Predictions of a model fitted to DFT (not first-principles results).

[ML-r2SCAN meta-GGA] KYP2O7 in P21/m: electronic permittivity = 2.50
[ML-r2SCAN and r2SCAN+rVV10] LaLuS3 in Cmcm: electronic permittivity = 6.59
[ML-HSE06 hybrid DFT] Sr2H3I in P-3m1: electronic permittivity = 4.14
[ML-r2SCAN meta-GGA] K3V(O2)4 in I-42m: electronic permittivity = 2.79